Approximate values from a learned model for materials that may not exist.

Crystal  Space group  Case  Theory  Remark  Result
amorphous Sb53Te23Se24  -  -  ML-r2SCAN+D3  a learned potential made the glass  formation energy -0.05 eV/atom
triclinic Cu2 S1 Sr1 Te3 Zn1  P1, #1  neutral Cu vacancy (V_Cu), Cu-rich  ML-r2SCAN  -  formation energy 0.62 eV
rhombohedral cesium potassium protactinium arsenide Cs3KPa4As8  R-3m, #166  temperature: 300  ML-r2SCAN  -  mean lattice thermal conductivity with one isotope of each element at 300 K by the Boltzmann equation in r2SCAN 2.03 W/(m K)
amorphous antimony-selenium (16 at.% Sb and 84 at.% Se)  -  -  ML-r2SCAN+rVV10  a learned potential made the glass  formation energy 0.01 eV/atom
Sc5Ni2Cu  R3  -  ML-r2SCAN  without LO-TO splitting  highest zone-center phonon 252 cm⁻¹
Ca2Mn(PO4)(P2O7)  P21/c  (011) surface, from the bulk band edges  ML-HSE06  -  ionization energy 8.36 eV
ScYZnIn  Pm  -  ML-r2SCAN  -  shear modulus 40.0 GPa
Au (001)/LaInO3 (001) interface  -  -  ML-r2SCAN+rVV10 with HSE06 band edges  -  electron barrier 2.17 eV